Machine-learning estimates:

Crystal & Symmetry & System & Functional & Remark & Ionization energy [eV] \\
\hline
SnTa2Bi2O9(0001) surface & R-3m, rhombohedral & - & ML-r2SCAN & - & 5.2 \\
LiSrF3(11-20) surface & R3c, rhombohedral & - & ML-r2SCAN & - & 8.2 \\
Ge2P2S6(111) surface & P2_1, monoclinic & - & ML-r2SCAN & - & 6.0 \\
Ga5Ag5Te5Se2S3(101) surface & P-1, triclinic & - & ML-r²SCAN+rVV10 & - & 5.6 \\
RbFeSnO4(100) surface & Pna2_1, orthorhombic & - & ML-r²SCAN+U & - & 4.8 \\
C11H9N3O(010) surface & P-1, triclinic & - & ML-r2SCAN & - & 5.3 \\
SrY3HfGe2N7(30-1) surface & C2, monoclinic & - & ML-r2SCAN & - & 3.4 \\
Rb2K2BeAs2(01-12) surface & R-3m, rhombohedral & - & ML-r²SCAN+rVV10 & - & 2.1 \\
La3AsTe6 & Cmc21 & (010) surface & ML-r2SCAN & - & 5.0 \\
In2WO6(100) surface & P4_2/mnm, tetragonal & - & ML-r2SCAN & - & 7.8 \\
Li2PaUO6 & Cc & (010) surface & ML-r2SCAN & - & 3.9 \\
Sr2V2O7 & P-1 & (010) surface & ML-r2SCAN & - & 7.1 \\
TaSbO5(001) surface & P4/n, tetragonal & - & ML-r2SCAN & - & 8.5 \\
Ca2LaTaO6(11-26) surface & R-3, rhombohedral & - & ML-r2SCAN & - & 5.1 \\
In2AlO2(BrO3) & Pbam, orthorhombic & (201) surface & ML-r²SCAN+U & - & 6.7 \\
Nd2SiTe4(112) surface & C2/m, monoclinic & - & ML-r²SCAN+rVV10 & 4f levels left out & 4.8 \\
CaAu2O2 & I41/amd & (100) surface & ML-r²SCAN+rVV10 & - & 4.6 \\
Li2PbCdO4(110) surface & I-42m, tetragonal & - & ML-r2SCAN & - & 6.3 \\
Ba4GeAt4(20-1) surface & C2/m, monoclinic & - & ML-r²SCAN+rVV10 & - & 3.3 \\
Ba2NI(10-14) surface & R-3m, rhombohedral & - & ML-r²SCAN+rVV10 & - & 3.0 \\
CaGa2Se4(010) surface & P2_1/m, monoclinic & - & ML-r2SCAN & - & 5.7 \\
Re3MoAs3Se15(001) surface & P-1, triclinic & - & ML-r²SCAN+rVV10 & - & 5.2 \\
Na3Sr2SbS6 & C2/m & (001) surface & ML-r2SCAN & - & 4.3 \\
Bi3La3Mo2Se13(11-22) surface & P312, trigonal & - & ML-r²SCAN+rVV10 & - & 4.9 \\